Machine-learning estimates for materials that may not exist:

Crystal, Space group, Theory, Energy separation of the spin-split valence bands [meV]
Ga₂HfBr₄Cl₂, #12, ML-r²SCAN with spin–orbit coupling, 0.00
C₁₂F₁₄Cl₄N₂Pt, #2, ML-r²SCAN with spin–orbit coupling, 0.00
Ba₂Mg₉Se₂S₅Cl₈, #14, ML-r²SCAN with spin–orbit coupling, 0.00
C₃₂H₃₂N₆O₂, #2, ML-r²SCAN with spin–orbit coupling, 0.00
Na₂Ba₃O₄, #166, ML-r²SCAN with spin–orbit coupling, 0.00
Sc₂Cd₅Te₄O₄, #119, ML-r²SCAN with spin–orbit coupling, 0.08
Cs₂TlIn₃F₁₂, #166, ML-r²SCAN with spin–orbit coupling, 0.00
C3H10SrCl2O2S, Pna21, ML-r²SCAN with spin–orbit coupling, 0.04